Estimated by a model fitted to DFT

At the ML-estimated r2SCAN level, the As_C–V_C complex carrying total charge +2 in 4H-SiC shows a migration barrier of 5.61 eV.